Estimates for ideal, clean interfaces

Compound & Functional & Remark & Work of separation W$_{sep}$ [J m-2] \\
\hline
P42/mnm CrO2(100) on Pnma Ni2Si(100) & ML-r2SCAN+rVV10 & - & 2.01 \\
tetragonal CoSn$_{2}$(110)/PbFCl-type NdSF(001) stack & ML-r2SCAN+rVV10 & this method failed a lab check: work of separation & 0.77 \\
Cu(001)/TiSi$_{2}$(001) (C49 type) interface & ML-r2SCAN+rVV10 & this method has passed no lab check, and failed one on pairs that react & 2.98 \\
trigonal CaMg$_{2}$As$_{2}$(0001)/cubic NaF(100) stack & ML-r2SCAN+rVV10 & - & 0.5 \\
orthorhombic Mg$_{2}$SiO$_{4}$(101)/α-CaF$_{2}$(110) stack & ML-r2SCAN+rVV10 & - & 1.56 \\
CsCl-type YbPd(110)/tetragonal Zr$_{9}$S$_{2}$(001) stack & ML-r2SCAN+rVV10 & - & 2.75 \\
P-6m2 MoC(10-10) on R-3m KErTe2(10-14) & ML-r2SCAN+rVV10 & this method failed a lab check: work of separation & 0.96 \\
Cmcm YGe(001) on F-43m ZnS(100) & ML-r2SCAN+rVV10 & this method failed a lab check: work of separation & 1.5 \\
Mn5Si3-type Ti$_{5}$Si$_{3}$(10$\bar{1}$0)/cubic ZrB$_{12}$(110) stack & ML-r2SCAN+rVV10 & - & 5.17 \\
Cmc21 WP2(021) on Fd-3m TiW(111) [bcc (111)] & ML-r2SCAN+rVV10 & - & 5.11 \\
cubic TbHg(110)/tetragonal AgLaOS(001) stack & ML-r2SCAN+rVV10 & this method failed a lab check: work of separation & 2.06 \\
CoAl(110) on OsB2(110) (ruthenium diboride structure) & ML-r2SCAN+rVV10 & this method has passed no lab check, and failed one on pairs that react & 4.09 \\
face-centered cubic Pt(110)/Cu3Au-type NbIr$_{3}$(110) stack & ML-r2SCAN+rVV10 & - & 6.75 \\
R-3m LiPb(11-20) on P42/mnm GeO2(100) & ML-r2SCAN+rVV10 & this method failed a lab check: work of separation & 0.85 \\
Pd(111)/calcium hexaboride-structured LaB$_{6}$(111) interface & ML-r2SCAN+rVV10 & this method has passed no lab check, and failed one on pairs that react & 2.96 \\
MgCu2-type ScNi$_{2}$(110)/B2 PrCd(111) stack & ML-r2SCAN+rVV10 & - & 2.89 \\